# Estimates from a network trained on simulations

| formula | space group | method | hole effective mass [m₀] |
|---|---|---|---|
| NaAsP₂O₇ | P1, no. 1 | ML-DFT (r2SCAN) | 4.2 |
| Fe₂Ta₄O₁₃ | C2/c, no. 15 | ML-DFT (r2SCAN) | 5.1 |